Neural-network predictions for real and hypothetical materials (not simulated directly)

ML-r2SCAN+rVV10 run on CsAlS2 (C2/m), at 300 K finished: median lifetime (heat carriers) = 1.55 ps
ML-r²SCAN run on triclinic SnHfO₄ (P-1), at 300 kelvin finished: median lifetime (heat carriers) = 15.9 ps
ML-r²SCAN run on RbUO3F (P21/m), at 300 K finished: median lifetime (heat carriers) = 1.76 ps
ML-r²SCAN run on MgZn3S4 (Pmn21), at 300 K finished: median lifetime (heat carriers) = 90 ps
ML-r2SCAN+rVV10 run on trigonal ZrTl₂As₂S₆ (P-3), at 300 kelvin finished: median lifetime (heat carriers) = 1.76 ps
ML-r²SCAN run on orthorhombic VCa₃O₃ (Cmcm), at 300 kelvin finished: median lifetime (heat carriers) = 7.7 ps
ML-r²SCAN run on rhombohedral Rb₉K₃Br₆O₂ (R-3c), at 300 kelvin finished: median lifetime (heat carriers) = 4.9 ps
ML-r²SCAN run on Tm2GeO4Se (Pbcm), at 300 K finished: median lifetime (heat carriers) = 8.8 ps
ML-r²SCAN run on orthorhombic Y₂SiO₄Se (Pbcm), at 300 kelvin finished: median lifetime (heat carriers) = 5.0 ps
ML-r2SCAN+U run on orthorhombic WMo₁₀Al₆O₄₂ (Pbcn), at 300 kelvin finished: median lifetime (heat carriers) = 4.3 ps
ML-r2SCAN+rVV10 run on monoclinic UPb₂S₄I (C2/m), at 300 kelvin finished: median lifetime (heat carriers) = 5.6 ps
ML-r²SCAN run on tetragonal ordered Sr₀.₅Ca₀.₅F₂ (I4₁/amd), at 300 kelvin finished: median lifetime (heat carriers) = 5.1 ps
ML-r2SCAN+U run on rhombohedral Co₃TiCaAs₂O₁₂ (R-3), at 300 kelvin finished: median lifetime (heat carriers) = 2.41 ps
ML-r²SCAN run on CaNbSbO6 (P-31c), at 300 K finished: median lifetime (heat carriers) = 8.7 ps
ML-r²SCAN run on triclinic Zr₃AlAgO₈ (P-1), at 300 kelvin finished: median lifetime (heat carriers) = 3.27 ps
ML-r²SCAN run on orthorhombic Ba₂GdC₂Cl₆F₃ (Pbcn), at 300 kelvin finished: median lifetime (heat carriers) = 5.0 ps